compound; symmetry; method; room-temperature resistivity [uOhm cm]
Ag2Y; Imma; ML-DFT-r2SCAN; 23.5
Ir9Ga2In25Sr3; Pbam; ML-DFT-PBEsol; 56
WCu4Ga2Ta2Hf2; Fm-3m; ML-DFT-r2SCAN; 73
InSr3; Pm-3m; ML-DFT-r2SCAN; 58
TmGaSi; Pnma; ML-DFT-r2SCAN; 28.7
Ga2PmGe2; P-3m1; ML-DFT-r2SCAN; 27.1
La9Ga2Ca5; C2/m; ML-DFT-r2SCAN; 221
Pt3YP2; P6/mmm; ML-DFT-r2SCAN; 79
AgPt9CsGeAs2; Amm2; ML-DFT-r2SCAN; 36.2
Mg8Au6Zn; R-3; ML-DFT-r2SCAN; 10.5
Co6MnTa; I41/amd; ML-DFT-r2SCAN; 29.5
Pt8Sn3InTl4; R3; ML-DFT-r2SCAN; 31.7
Cr4HgCuS8; F-43m; ML-PBEsol+SOC; 116
SrFPb4; Cmcm; ML-DFT-r2SCAN; 63
Zr2Hf6Sb3As3; P63/mcm; ML-PBEsol+SOC; 70
Er7ZrCoSn7Ge9; Cmcm; ML-DFT-r2SCAN; 30.4
LaBaO2; P21/m; ML-DFT-r2SCAN; 45.5
TiYSi3; P63/mmc; ML-DFT-PBEsol; 28.1
Sc2Y14CeN6; P-3m1; ML-DFT-PBEsol; 88
Sn4CuNi2; R-3m; ML-DFT-r2SCAN; 7.9
Pd3Hg5Te; I-4m2; ML-DFT-r2SCAN; 43.4
Nd2Zr6InC4; P-3c1; ML-DFT-r2SCAN; 54
Au3K2; Immm; ML-DFT-r2SCAN; 14.3
Ti7Au9; Pm-3m; ML-DFT-PBEsol; 76
Ni3MgSn2; P6/mmm; ML-DFT-r2SCAN; 13.6
Fe2Ti2LuB6; Pmmm; ML-DFT-r2SCAN; 38.0
IrMg; Pm-3m; ML-DFT-r2SCAN; 4.7
Ni5Ge4; I4/mmm; ML-DFT-PBEsol; 21.5
In3GeTe4; R-3m; ML-DFT-r2SCAN; 79
ZrO2Ge2; R-3m; ML-DFT-r2SCAN; 30.4
V4GeC2; Cmcm; ML-DFT-PBEsol; 56
MgWAg2; Pmma; ML-PBEsol+SOC; 11.0